1. Ni19Zr2GeSe6S18 in Cc, No. 9: ML-r²SCAN+rVV10 shear modulus 36.6 GPa
2. YMg2Pd2 in I4/mmm: ML-r²SCAN shear modulus 20.6 GPa